Values estimated by a neural network for materials that may not exist (not simulated directly)

[ML-r2SCAN with HSE06 band edges] BaAg2O2 [I41/amd], Cl on O's site (remark: further charges may be stable): transition level above valence band (+1/0) = 2.32 eV
[ML-HSE06] SrF2 [Pbcn], interstitial H (remark: further charges may be stable): transition level above valence band (+1/0) = 6.16 eV
[ML-HSE06] silica (SiO2) [C2221, No. 20], N substituting for Si (N_Si) (remark: further charges may be stable): transition level above valence band (+1/0) = 2.44 eV
[ML-r2SCAN with HSE06 band edges] Zn3V2O8 [R-3m], interstitial O (remark: further charges may be stable): transition level above valence band (+1/0) = 1.39 eV
[ML-HSE06] molybdenum dinitride (MoN2) [P63/mmc, No. 194], O substituting for N (O_N) (remark: further charges may be stable): transition level above valence band (+1/0) = 0.80 eV
[ML-r2SCAN+rVV10 with HSE06 band edges] BiScTe3 [R3m], Mn on Sc's site (remark: further charges may be stable): transition level above valence band (+1/0) = 0.01 eV
[ML-r2SCAN with HSE06 band edges] ScYbO3 [C2/c, No. 15], N substituting for O (N_O) (remark: further charges may be stable): transition level above valence band (+1/0) = 1.47 eV
[ML-DD-RSH-CAM] InAsO3 [C2/m, No. 12], As-on-In antisite (As_In) (remark: further charges may be stable): transition level above valence band (+1/0) = 2.07 eV